Compound; Space group; Method; Predicted band gap [eV]
orthorhombic YCuBRuPt; Pmmm; ML-DFT (r2SCAN); 0.00